ML estimates for real and hypothetical materials (not first-principles results):

| crystal | space group | method | remark | result |
|---|---|---|---|---|
| Hf₃Cu₂Al₇ | R3̄m, rhombohedral | ML-r2SCAN meta-GGA | - | elastic constant (C12) 67 GPa |
| tetragonal Sn(110) on a cubic GaAs(110) substrate | - | ML-r²SCAN+rVV10 with HSE06 band edges | this method failed a lab check | hole barrier 0.47 eV |